Machine-learning estimates, not calculations

LuS(100) (Fm$\bar{3}$m)/Ag(110) (Fm$\bar{3}$m) stack by ML-predicted r2SCAN+rVV10 → work of separation 1.41 J/m²
P63mc ZnO(11-20) on F-43m CuBr(110) by ML-predicted r2SCAN+rVV10 → work of separation 0.64 J/m²
Sr$_{2}$Ru$_{3}$O$_{10}$(100) (C2/m)/CdCl$_{2}$(0001) (R$\bar{3}$m) stack by ML-predicted r2SCAN+rVV10 (remark: this method failed a lab check: work of separation) → work of separation 0.3 J/m²
SiC$_{2}$N$_{4}$(110) (Pn$\bar{3}$m)/MgV$_{2}$O$_{6}$(001) (C2/m) stack by ML-predicted r2SCAN+rVV10 → work of separation 0.34 J/m²